compound & space group & method & reflectance at a wavelength of 650 nm [%] \\
\hline
Ca9Ti2Ga19Cu18Rh6 & Cmcm & ML-r²SCAN & 64 \\